Rough figures, taken from calculations and perturbed at random

[approximate DFT-HSE06] polar orthorhombic HfO2, vacancy-assisted diffusion of substitutional F on O sites, 3+ charge state (remark: The guest and the vacancy have formal charges of one sign, so they may repel, and be kept together only by the definition): migration energy along [0 0 1] = 0.78 eV